# Output of a DFT surrogate for possibly hypothetical materials

When the AuAl2(111)/1L-HfSe2 contact is calculated with ML-r2SCAN+rVV10 with HSE06 band edges (remark: this method failed a lab check), the electron barrier height is 0.21 eV. When amorphous Ga52Se35Si13 is calculated with ML-r²SCAN (remark: a learned potential made the glass), the total dielectric constant (electronic + ionic) is 15.6. When Y4Cr2Au3C3 (space group C2/c, No. 15) is calculated with ML-r²SCAN, the plasma frequency ω_p is 1.89 eV. We ran ML-r2SCAN+rVV10 on amorphous Si0.56B0.44 (density 2.507 g/cm³) (remark: a learned potential made the glass) and found that its Young's modulus of elasticity is 168 GPa.